These calculated values have been blurred a little, so none is exact

- baddeleyite-type HfO2, complex of a Mg dopant on a Hf site and a Sn dopant on a Hf site: approximate hybrid DFT (HSE06) (remark: the host may rearrange around Mg_Hf–Sn_Hf(+2); the host may rearrange around Mg_Hf–Sn_Hf(+1); a lower state of Mg_Hf–Sn_Hf(+1) may be missing) (+2/+1) thermodynamic transition level above the valence band edge 0.33 eV
- hafnon (HfSiO4), complex of Si on the Hf site and an Y dopant on a Hf site: approximate hybrid DFT (HSE06) (0/-1) thermodynamic transition level above the valence band edge 0.94 eV
- alpha-GaN, complex of a C dopant on a Ga site and a C dopant on a Ga site: approximate hybrid DFT (HSE06) binding energy (positive if bound) for C_Ga[+1] + C_Ga[+1] -> (C_Ga-C_Ga)[+2] 0.82 eV
- monoclinic ZrO2, F diffusing interstitially, charge state +1: approximate hybrid DFT (HSE06) (remark: The r2SCAN search in 96 sites also met a path whose top is at only about 1.8 eV; The lowest form's or the saddle's largest moves, in the smaller cell and then in HSE06, add up to over 0.8 Å, so HSE06's value is less sure; At the highest saddle the closed shell isn't the lowest electronic state; If the spin changes on the way, to 2 unpaired electrons, the barrier in r2SCAN could be as low as 1.91 eV) migration energy barrier Em parallel to the (1 0 0) plane 2.01 eV